Values estimated by a neural network (not simulated directly).

ML-r2SCAN+rVV10 run on Zr(0001)/Ni(100) (remark: this method failed a lab check) finished: work per unit area to separate the interface into two free surfaces = 5.01 J m-2
ML-r2SCAN+rVV10 run on monolayer PbI2 on VN(100) finished: ideal work of separation (unrelaxed) = 0.29 J m-2